Task: estimate the ML-r²SCAN+rVV10 result for Cs₂Sc₃Hg₂BrCl₁₃ [R3̄m].
Answer: estimated E_gap 0.00 eV

Task: estimate the ML-r²SCAN result for Cd₂SeS [Pna2₁].
Answer: shear modulus 15.8 GPa

Task: estimate the ML-r²SCAN+rVV10 result for amorphous Al44As16Te40 (remark: a learned potential made the glass).
Answer: volumetric mass density 4.53 g/cm3

Task: estimate the ML-r²SCAN+rVV10 result for C₁₂H₂₄CoCl₁₈O₁₀ [P1̄].
Answer: estimated E_gap 1.69 eV

Q: What does ML-r²SCAN+rVV10 with HSE06 band edges give for the interface between CuZn (110) and PbWO₄ (101)?
A: The electron Schottky barrier is 1.96 eV.

Q: What does ML-RPBE give for the (112̄0) surface plane of Ti₃C₂S₂ [R3̄m]?
A: The adsorption energy of atomic hydrogen at the GGA-RPBE level is -0.67 eV.

Q: What does ML-HSE give for a Hf-on-Nb substitution (Hf_Nb) in cadmium niobate [Imma] (remark: further charges may be stable)?
A: The transition level ε(+1/0) measured from the VBM is 0.48 eV.

Task: estimate the ML-r²SCAN with HSE06's shift result for Al₀.₅₉B₀.₂₄La₀.₁₇O₀.₇₈₂N₀.₄₇₉ glass (remark: a learned potential made the glass; this method failed a lab check).
Answer: estimated Tauc gap 4.64 eV